Surrogate-model predictions for real and hypothetical materials

Formula, Symmetry, Functional, Lowest bulk plasmon energy [eV]
BaIn3CoPt2, R-3m, ML-r²SCAN+rVV10, 11